Estimates for ideal, clean interfaces

surrogate r²SCAN+rVV10 predicts that ZnAl2O4 (100) on top of K2PtS2 (011) has a work of separation (WoS) of 1 J/m2.

surrogate r²SCAN+rVV10 gives NiSi2 (110) on top of Cr5B3 (101) a work of separation (WoS) of 3.9 J/m2.

surrogate r²SCAN+rVV10 predicts that V3B4 (001) on top of V (111) has a work of separation (WoS) of 5.9 J/m2.

surrogate r²SCAN+rVV10 predicts that Ag2GeS3 (100) on top of LuNbO4 (110) has a work of separation (WoS) of 0.6 J/m2.